Surrogate-model predictions for materials that may not exist (not simulated directly)

* amorphous HfO2 covered by crystalline AlHf: ML-DFT (r2SCAN) (remark: a learned potential made the glass) unrelaxed work of separation 3.20 J/m²
* amorphous HfSiO4 covered by Pt3Tc: ML-DFT (r2SCAN) (remark: a learned potential made the glass) unrelaxed work of separation 1.02 J/m²
* amorphous HfO2 covered by V3Sn: ML-DFT (r2SCAN) (remark: a learned potential made the glass) unrelaxed work of separation 1.32 J/m²
* amorphous SiO2 covered by crystalline AuRuC2: ML-DFT (r2SCAN) (remark: a learned potential made the glass) unrelaxed work of separation 0.53 J/m²
* amorphous ZrO2 covered by crystalline YZrN2: ML-DFT (r2SCAN) (remark: a learned potential made the glass) unrelaxed work of separation 2.64 J/m²
* amorphous Al2O3 covered by CdY: ML-DFT (r2SCAN) (remark: a learned potential made the glass) unrelaxed work of separation 2.78 J/m²
* amorphous Al2O3 covered by crystalline OsWC2: ML-DFT (r2SCAN) (remark: a learned potential made the glass) unrelaxed work of separation 1.13 J/m²
* amorphous ZrO2 covered by crystalline V3SiC4: ML-DFT (r2SCAN) (remark: a learned potential made the glass) unrelaxed work of separation 1.48 J/m²
* amorphous ZrO2 covered by crystalline NbPt: ML-DFT (r2SCAN) (remark: a learned potential made the glass) unrelaxed work of separation 3.64 J/m²
* amorphous Al2O3 covered by LuTa, interfacial oxygen 2 nm⁻²: ML-DFT (r2SCAN) (remark: a learned potential made the glass) unrelaxed work of separation 3.69 J/m²
* amorphous Al2O3 covered by Y3Pt, interfacial oxygen 2 nm⁻²: ML-DFT (r2SCAN) (remark: a learned potential made the glass) unrelaxed work of separation 3.60 J/m²
* crystalline TaVC2 on amorphous HfO2 with 7 O/nm² between them: ML-DFT (r2SCAN) (remark: a learned potential made the glass) unrelaxed work of separation 2.89 J/m²
* amorphous Al2O3 covered by Bi3Pt: ML-DFT (r2SCAN) (remark: a learned potential made the glass) unrelaxed work of separation 0.17 J/m²
* amorphous ZrO2 covered by crystalline VWC2: ML-DFT (r2SCAN) (remark: a learned potential made the glass) unrelaxed work of separation 1.43 J/m²
* amorphous ZrO2 covered by crystalline Ir3In, interfacial oxygen 4.5 nm⁻²: ML-DFT (r2SCAN) (remark: a learned potential made the glass) unrelaxed work of separation 2.29 J/m²
* largely disordered PdZn on amorphous Al2O3 with 4.5 O/nm² between them: ML-DFT (r2SCAN) (remark: a learned potential made the glass) unrelaxed work of separation 2.91 J/m²